Properties predicted by machine learning for known or invented materials (not calculations)

With ML-HSE06, we obtain for the O2 S3 (001) surface (P21/m) (from the bulk band edges) an E_vac − E_VBM of 6.95 eV.
With ML-r²SCAN+rVV10, we obtain for the Al1 Ba3 Cl1 Se4 (112) surface (Pnma) (from the bulk band edges) an E_vac − E_VBM of 5.13 eV.
With ML-r²SCAN+rVV10, we obtain for the Li2O2·8H2O (100) surface (C2/c) (from the bulk band edges) an E_vac − E_VBM of 4.90 eV.
Calculations on the (101) surface plane of gadolinium oxyfluoride (GdOF) (P4/nmm) (from the bulk band edges) with ML-HSE06 yield an E_vac − E_VBM of 7.17 eV.
Calculations on the (010) surface plane of cupric oxide (CuO) (C2/c) (from the bulk band edges) with ML-HSE06 yield an E_vac − E_VBM of 6.58 eV.
Calculations on the Ba2 La2 O2 Se3 (111) surface (C2/m) (from the bulk band edges) with ML-HSE06 yield an E_vac − E_VBM of 5.06 eV.
With ML-r²SCAN+U, we obtain for the (01-12) surface plane of iron(III) selenate (Fe2(SeO4)3) (R-3) (from the bulk band edges) an E_vac − E_VBM of 9.43 eV.
Calculations on the Ca1 Ga2 O8 Si2 (001) surface (Pnma) (from the bulk band edges) with ML-HSE06 yield an E_vac − E_VBM of 8.72 eV.
With ML-HSE06, we obtain for the double perovskite Sr2LaBiO6 (101) surface (from the bulk band edges) an E_vac − E_VBM of 5.59 eV.
With ML-HSE06, we obtain for the (001) surface of BaGe2O5 (C2/m) (from the bulk band edges) an E_vac − E_VBM of 5.40 eV.
Calculations on the (01-11) surface of Cs2CeCl6 (P-3m1) (from the bulk band edges) with ML-HSE06 yield an E_vac − E_VBM of 8.33 eV.
With ML-HSE06, we obtain for the Ge1 Ni1 O3 (0001) surface (R-3) (from the bulk band edges) an E_vac − E_VBM of 6.36 eV.